Approximate values from a learned model for real and hypothetical materials.

CaCuSc (space group Pnma, #62); ML-r2SCAN; cohesive energy per atom 3.42 eV atom⁻¹
Na2MgSe2 (space group Ibam, #72); ML-r2SCAN; cohesive energy per atom 3.14 eV atom⁻¹
K4In6H6O5F9 (space group Pn-3m); ML-r²SCAN+rVV10; cohesive energy per atom 3.83 eV atom⁻¹
Er2RuIr (space group P4/mmm, #123); ML-r2SCAN; cohesive energy per atom 6.25 eV atom⁻¹
Ba3LaAsSe3 (space group I-43m, #217); ML-r²SCAN+rVV10; cohesive energy per atom 4.93 eV atom⁻¹
Ni3SnBi (space group Pnma, #62); ML-r²SCAN+rVV10; cohesive energy per atom 4.20 eV atom⁻¹
PbMgCdO4 (space group Imma, #74); ML-r²SCAN+rVV10; cohesive energy per atom 4.20 eV atom⁻¹
Mg3Sc2Ga8Te8S10 (space group R-3m, #166); ML-r2SCAN; cohesive energy per atom 3.69 eV atom⁻¹
RbK3Mn2V2Br10F2 (space group P1, #1); ML-r2SCAN; cohesive energy per atom 3.49 eV atom⁻¹
Sr3Au3Si (space group C2/m, #12); ML-r2SCAN; cohesive energy per atom 3.62 eV atom⁻¹
Eu2ThTa3C21 (space group P2_1/m, #11); ML-r2SCAN; cohesive energy per atom 7.22 eV atom⁻¹
Ni2Pd4Te (space group I4/mmm, #139); ML-r2SCAN; cohesive energy per atom 4.05 eV atom⁻¹
Ir3O (space group P-3, #147); ML-r2SCAN; cohesive energy per atom 6.21 eV atom⁻¹
MgZrTiZnN4 (space group R-3m, #166); ML-r2SCAN; cohesive energy per atom 5.36 eV atom⁻¹
YMgCuIn (space group F-43m, #216); ML-r2SCAN; cohesive energy per atom 3.37 eV atom⁻¹
NaY2TaN4 (space group R-3m, #166); ML-r2SCAN; cohesive energy per atom 6.04 eV atom⁻¹